Y4TaN5 (space group I4)
functional: ML-DFT-r2SCAN
Young's modulus: 322 GPa

KZnH2Se2O6Cl (space group P2/c), at a temperature of 300 K
functional: ML-DFT-r2SCAN
heat capacity weighted anharmonic linewidth percent of frequency: 5.3